Source of all values: a machine-learned model estimating the named method's output, not calculations or measurements. Some random noise has been added.

The ML-estimated hybrid DFT (HSE06) number for the binding energy (neutral defects, energy cost of separating the pair) of Ti on C's site next to interstitial O in C (Fd-3m) is about 3.0 eV.
Modelling substitutional Ca on the Mo site complexed with the Pd interstitial (Ca_Mo–Pd_i) in molybdenite (MoS2) (P63/mmc, #194) with ML-estimated hybrid DFT (HSE06), one finds that the pair binding energy for neutral pair from neutral constituents (energy cost of separating the pair) is 1.68 eV.
For a pair made of a vacant aluminum site and a substitutional vanadium impurity at the aluminum site in wurtzite AlN (P63mc), the ML-estimated hybrid DFT (HSE06) pair binding energy (positive means attraction) for neutral defects is about 5.4 eV.
Next is Pt on Ge's site next to interstitial Au in diamond-cubic Ge (Fd-3m), where ML-estimated hybrid DFT (HSE06) puts the E_bind (energy released on pairing) for neutral pair from neutral constituents at 1.2 eV.
System: Li (110) bonded to B-terminated TiB$_{2}$ (0001) with Al at a coverage of 2/3 ML in between (remark: this method has passed no lab check, and failed one on pairs that react); functional: ML-estimated r2SCAN+rVV10; film-substrate work of separation (including relaxation, with the impurity remaining on the surface where it is more stable): 3.1 J m-2.
ML-estimated hybrid DFT (HSE06) predicts the interstitial trapping energy (energy before capture minus energy after, neutral charge states throughout) for the complex formed when an extra Cl atom between lattice sites joins the dopant-decorated vacancy Se3V in diamond-cubic Ge (Fd-3m) to be about 2.9 eV.
Checked the ML-estimated DFT (r2SCAN) segregation energy (dopant energy at the best interface site minus that inside the semiconductor) for a substitutional As atom located at the Si (100)/a-Lu$_{0.8}$Ti$_{0.2}$O$_{1.6}$ boundary (remark: an idealized interface; a learned potential made the glass) and got -0.6 eV.
ML-estimated hybrid DFT (HSE06) predicts the cumulative binding energy for a monovacancy with one Al and two Bi substituted in its first shell in diamond cubic Si (remark: all defects neutral) to be 4.9 eV.
The interfacial segregation energy (energy at the preferred interface site, taking the semiconductor interior as zero) obtained with ML-estimated DFT (r2SCAN) for the Ba (bcc)/Si (100) interface with As on the Si sublattice (remark: an idealized interface) is -0.8 eV.
We report the ML-estimated DFT (r2SCAN) interface segregation energy for one N atom in place of a host Ge atom at the boundary between Ge (111) and a film of ZrSi (FeB type) (remark: an idealized interface) as about -3.51 eV.
This section concerns the complex formed by substitutional Ba and substitutional vanadium in silicon, whose pair binding energy (energy cost of separating the pair) for neutral pair from neutral constituents in ML-estimated hybrid DFT (HSE06) is about 3.4 eV.
Based on ML-estimated DFT (r2SCAN), the best-site segregation energy (interface minus semiconductor interior) for an extra Au atom between lattice sites at an interface site in the Yb$_{3}$Si$_{5}$/Ge (100) stack (remark: an idealized interface) is estimated at -1.7 eV.
For the interface between Rh (111) and α-silicon nitride-type Si$_{3}$N$_{4}$ (0001) containing 7.7 F atoms per square nanometre (remark: not checked against measurements), ML-estimated DFT (r2SCAN) gives the work of separation (relaxed separated slabs minus the joined interface, per unit area, with the impurity on its preferred side) as about 1.0 J m-2.
The incremental binding energy (separate cluster and interstitial minus the combined complex, all neutral) obtained with ML-estimated hybrid DFT (HSE06) for a vacancy decorated with one Ge on adjacent substitutional sites in diamond cubic Si (Fd-3m) after capturing a single Ta interstitial is about 3.4 eV.
